Estimates, from a fitted model

For each compound: ML-estimated bulk modulus [GPa]; ML-estimated thermal conductivity [W m⁻¹ K⁻¹]; ML-estimated enthalpy of formation [eV per atom]
YCoSe3 is 65 1.6 -1.2
Ho4SiPt4O16 is 206 3.6 -2.3
Be3Sb0.995Bi0.995Te0.0095Pt0.0005 is 67 6.7 0.03
Na6ZnO4 is 58 3.8 -1.6
EuZn3Se4 is 49.7 1.9 -1.2
Fe1.96Sr0.04O3 is 206 9 -1.7
antimonic sulfide is 18.3 1.7 -0.21
nickel(II) metaphosphate is 81 5.8 -2.2
NaNdO2 is 85 3.6 -3.0
K3ZnNi3IrF15 is 53 1.8 -2.4
In6Ge is 43.5 39 -0.03
NaAl0.56Zn0.44 is 22.5 29 -0.03
RbZn2B3O7 is 45.7 2.8 -2.4
LuNiSb3 is 90 14 -0.57
SRh2O6 is 119 7.8 -1.1
La7Si3 is 45.9 2.0 -0.57